Surrogate-model predictions

According to surrogate r2SCAN+rVV10, cubic YPd₃ (100)/cubic TiC (100) has an ideal work of separation of 2.46 J m⁻².